Neural-network predictions for materials that may not exist (not calculations):

According to an ML model of a dielectric-dependent hybrid + spin-orbit coupling, the lead titanate/KNb<sub>0.5</sub>Sb<sub>0.5</sub>O<sub>3</sub> heterojunction grown on BaHf<sub>0.25</sub>Ti<sub>0.75</sub>O<sub>3</sub>(001) (remark: this method failed a lab check) has a barrier height for electrons going from PbTiO<sub>3</sub> to KNb<sub>0.5</sub>Sb<sub>0.5</sub>O<sub>3</sub> of 0.53 eV.
At the ML model of a dielectric-dependent hybrid + spin-orbit coupling level, KSbO3/Ca0.5Pb0.5HfO3 on CaZrO3(001) (remark: this method failed a lab check) shows a barrier height for electrons going from KSbO<sub>3</sub> to Ca<sub>0.5</sub>Pb<sub>0.5</sub>HfO<sub>3</sub> of 3.92 eV.
According to an ML model of a dielectric-dependent hybrid + spin-orbit coupling, La0.5Bi0.5Ga0.5Sc0.5O3/K0.5Ag0.5TaO3 on BaTiO3(001) (remark: this method failed a lab check) has a barrier height for electrons going from La<sub>0.5</sub>Bi<sub>0.5</sub>Ga<sub>0.5</sub>Sc<sub>0.5</sub>O<sub>3</sub> to K<sub>0.5</sub>Ag<sub>0.5</sub>TaO<sub>3</sub> of -0.96 eV.
According to an ML model of a dielectric-dependent hybrid + spin-orbit coupling, the β-AlGaO<sub>3</sub>/β-AlIn<sub>0.25</sub>Ga<sub>0.75</sub>O<sub>3</sub> heterojunction grown on β-Al<sub>0.5</sub>In<sub>0.25</sub>Ga<sub>1.25</sub>O<sub>3</sub>(010) (remark: this method failed a lab check) has a barrier height for electrons going from β-AlGaO<sub>3</sub> to β-AlIn<sub>0.25</sub>Ga<sub>0.75</sub>O<sub>3</sub> of -0.45 eV.